Estimated by a model fitted to DFT

{"compound": "KAs(010) grown on Al5C3N(0001)", "method": "ML-r²SCAN+rVV10", "work of separation [J/m2]": 0.3}